{"formula": "InGaAs (In fraction 0.625)/GaAsSb (Sb fraction 0.125) on InP(001)", "xc": "ML-HSE06 + spin-orbit coupling", "remark": "this method failed a lab check", "hole barrier from In0.625Ga0.375As into GaAs0.875Sb0.125 [eV]": -0.22}
{"formula": "AlP/InAlAs (In fraction 0.125) on GaAs(001)", "xc": "ML-HSE06 + spin-orbit coupling", "remark": "this method failed a lab check", "hole barrier from AlP into In0.125Al0.875As [eV]": -0.49}
{"formula": "InGaP (In fraction 0.8125)/In0.125Ga0.875As0.75Sb0.25 on GaAs(110)", "xc": "ML-HSE06 + spin-orbit coupling", "remark": "this method failed a lab check", "hole barrier from In0.8125Ga0.1875P into In0.125Ga0.875As0.75Sb0.25 [eV]": -0.77}
{"formula": "In0.0625Al0.375Ga0.5625As/Zn0.375Mg0.625S0.4375Se0.5625 on GaAs(001)", "xc": "ML-HSE06 + spin-orbit coupling", "remark": "this method failed a lab check", "hole barrier from In0.0625Al0.375Ga0.5625As into Zn0.375Mg0.625S0.4375Se0.5625 [eV]": 1.58}
{"formula": "AlAs0.875Sb0.125/Si0.125Ge0.875 on Cd0.3125Mg0.6875S(001)", "xc": "ML-HSE06 + spin-orbit coupling", "remark": "this method failed a lab check", "hole barrier from AlAs0.875Sb0.125 into Si0.125Ge0.875 [eV]": -0.90}
{"formula": "AlGaAs (Al fraction 0.75)/HgMgS (Hg fraction 0.0625) on ZnSe(001)", "xc": "ML-HSE06 + spin-orbit coupling", "remark": "this method failed a lab check", "hole barrier from Al0.75Ga0.25As into Hg0.0625Mg0.9375S [eV]": 2.02}
{"formula": "In0.6875Ga0.3125As0.5625P0.4375/InAlP (In fraction 0.625) on AlP0.75Sb0.25(001)", "xc": "ML-HSE06 + spin-orbit coupling", "remark": "this method failed a lab check", "hole barrier from In0.6875Ga0.3125As0.5625P0.4375 into In0.625Al0.375P [eV]": 0.60}
{"formula": "GaSb/Al0.125Ga0.875As0.3125Sb0.6875 on In0.555Ga0.445As(110)", "xc": "ML-HSE06 + spin-orbit coupling", "remark": "this method failed a lab check", "hole barrier from GaSb into Al0.125Ga0.875As0.3125Sb0.6875 [eV]": 0.35}
{"formula": "MgTe/Hg0.375Cd0.625S0.3125Te0.6875 on Zn0.0625Cd0.9375Te(001)", "xc": "ML-HSE06 + spin-orbit coupling", "remark": "this method failed a lab check", "hole barrier from MgTe into Hg0.375Cd0.625S0.3125Te0.6875 [eV]": -0.69}
{"formula": "Al0.5625Ga0.4375P0.25Sb0.75/AlAs0.1875Sb0.8125 on In0.625Al0.375As(001)", "xc": "ML-HSE06 + spin-orbit coupling", "remark": "this method failed a lab check", "hole barrier from Al0.5625Ga0.4375P0.25Sb0.75 into AlAs0.1875Sb0.8125 [eV]": 0.06}
{"formula": "In0.1875Al0.75Ga0.0625Sb/In0.25Al0.75As0.3125Sb0.6875 on InP(001)", "xc": "ML-HSE06 + spin-orbit coupling", "remark": "this method failed a lab check", "hole barrier from In0.1875Al0.75Ga0.0625Sb into In0.25Al0.75As0.3125Sb0.6875 [eV]": 0.25}
{"formula": "InAlAs (In fraction 0.0625)/AlAsSb (Sb fraction 0.125) on GaSb(001)", "xc": "ML-HSE06 + spin-orbit coupling", "remark": "this method failed a lab check", "hole barrier from In0.0625Al0.9375As into AlAs0.875Sb0.125 [eV]": -0.09}
{"formula": "Al0.75Ga0.25As0.375Sb0.625/Al0.25Ga0.75As0.9375Sb0.0625 on InP(001)", "xc": "ML-HSE06 + spin-orbit coupling", "remark": "this method failed a lab check", "hole barrier from Al0.75Ga0.25As0.375Sb0.625 into Al0.25Ga0.75As0.9375Sb0.0625 [eV]": 0.13}
{"formula": "HgCdSe (Hg fraction 0.3125)/MgS0.3125Se0.1875Te0.5 on ZnTe(001)", "xc": "ML-HSE06 + spin-orbit coupling", "remark": "this method failed a lab check", "hole barrier from Hg0.3125Cd0.6875Se into MgS0.3125Se0.1875Te0.5 [eV]": 0.22}
{"formula": "Si0.4375Ge0.5625/Si0.03125Ge0.96875 on GaAs(110)", "xc": "ML-HSE06 + spin-orbit coupling", "remark": "this method failed a lab check", "hole barrier from Si0.4375Ge0.5625 into Si0.03125Ge0.96875 [eV]": -0.27}
{"formula": "Si/Al0.9375Ga0.0625As on Ge(110)", "xc": "ML-HSE06 + spin-orbit coupling", "remark": "this method failed a lab check", "hole barrier from Si into Al0.9375Ga0.0625As [eV]": 0.46}
{"formula": "Al0.5Ga0.5As0.4375Sb0.5625/GaAs0.75P0.25 on AlAs(001)", "xc": "ML-HSE06 + spin-orbit coupling", "remark": "this method failed a lab check", "hole barrier from Al0.5Ga0.5As0.4375Sb0.5625 into GaAs0.75P0.25 [eV]": 0.55}
{"formula": "Mg0.125Cd0.125Zn0.75O/AlGaN (Al fraction 0.125) on GaN(10−10)", "xc": "ML-HSE06 + spin-orbit coupling", "remark": "this method failed a lab check", "hole barrier from Mg0.125Cd0.125Zn0.75O into Al0.125Ga0.875N [eV]": 0.09}
{"formula": "GaAs0.375Sb0.625/Zn0.75Mg0.25Se0.3125Te0.6875 on InAs0.3125P0.6875(110)", "xc": "ML-HSE06 + spin-orbit coupling", "remark": "this method failed a lab check", "hole barrier from GaAs0.375Sb0.625 into Zn0.75Mg0.25Se0.3125Te0.6875 [eV]": 0.91}
{"formula": "InGaAs (In fraction 0.5625)/In0.6875Al0.1875Ga0.125As on In0.8125Ga0.1875P(001)", "xc": "ML-HSE06 + spin-orbit coupling", "remark": "this method failed a lab check", "hole barrier from In0.5625Ga0.4375As into In0.6875Al0.1875Ga0.125As [eV]": 0.06}
{"formula": "Zn0.25Mg0.75S0.8125Se0.1875/Si0.65625Ge0.21875Sn0.125 on Si0.25Ge0.75(001)", "xc": "ML-HSE06 + spin-orbit coupling", "remark": "this method failed a lab check", "hole barrier from Zn0.25Mg0.75S0.8125Se0.1875 into Si0.65625Ge0.21875Sn0.125 [eV]": -2.15}
{"formula": "In0.3125Al0.3125Ga0.375As/InP on AlAs0.25Sb0.75(110)", "xc": "ML-HSE06 + spin-orbit coupling", "remark": "this method failed a lab check", "hole barrier from In0.3125Al0.3125Ga0.375As into InP [eV]": 0.33}
{"formula": "In0.25Al0.625Ga0.125Sb/InAlAs (In fraction 0.8125) on In0.6875Ga0.3125As(001)", "xc": "ML-HSE06 + spin-orbit coupling", "remark": "this method failed a lab check", "hole barrier from In0.25Al0.625Ga0.125Sb into In0.8125Al0.1875As [eV]": 0.71}
{"formula": "Cd0.1875Mg0.8125S/Al0.3125Ga0.6875As0.5625P0.4375 on GaAs(001)", "xc": "ML-HSE06 + spin-orbit coupling", "remark": "this method failed a lab check", "hole barrier from Cd0.1875Mg0.8125S into Al0.3125Ga0.6875As0.5625P0.4375 [eV]": -2.03}
{"formula": "InGaAs (In fraction 0.125)/ZnSe on GaAs(001)", "xc": "ML-HSE06 + spin-orbit coupling", "remark": "this method failed a lab check", "hole barrier from In0.125Ga0.875As into ZnSe [eV]": 0.96}
{"formula": "In0.5625Al0.0625Ga0.375As/Zn0.5625Mg0.4375Se on MgS0.5Se0.5(110)", "xc": "ML-HSE06 + spin-orbit coupling", "remark": "this method failed a lab check", "hole barrier from In0.5625Al0.0625Ga0.375As into Zn0.5625Mg0.4375Se [eV]": 1.45}
{"formula": "InAlAs (In fraction 0.5)/AlAsSb (Sb fraction 0.75) on InP(001)", "xc": "ML-HSE06 + spin-orbit coupling", "remark": "this method failed a lab check", "hole barrier from In0.5Al0.5As into AlAs0.25Sb0.75 [eV]": -0.55}
{"formula": "InAs/CdSe on In0.375Al0.625As(001)", "xc": "ML-HSE06 + spin-orbit coupling", "remark": "this method failed a lab check", "hole barrier from InAs into CdSe [eV]": 0.86}
{"formula": "InAlAs (In fraction 0.875)/Al0.5Ga0.5As0.3125Sb0.6875 on GaSb(110)", "xc": "ML-HSE06 + spin-orbit coupling", "remark": "this method failed a lab check", "hole barrier from In0.875Al0.125As into Al0.5Ga0.5As0.3125Sb0.6875 [eV]": -0.36}
{"formula": "Ge/In0.0625Ga0.9375P0.6875Sb0.3125 on GaAs0.875Sb0.125(001)", "xc": "ML-HSE06 + spin-orbit coupling", "remark": "this method failed a lab check", "hole barrier from Ge into In0.0625Ga0.9375P0.6875Sb0.3125 [eV]": 0.40}
{"formula": "CdSTe (Te fraction 0.625)/ZnMgTe (Zn fraction 0.375) on ZnTe(001)", "xc": "ML-HSE06 + spin-orbit coupling", "remark": "this method failed a lab check", "hole barrier from CdS0.375Te0.625 into Zn0.375Mg0.625Te [eV]": 0.14}
{"formula": "GaN/InAlN (In fraction 0.1875) on In0.375Ga0.625N(0001)", "xc": "ML-HSE06 + spin-orbit coupling", "remark": "this method failed a lab check", "hole barrier from GaN into In0.1875Al0.8125N [eV]": 0.35}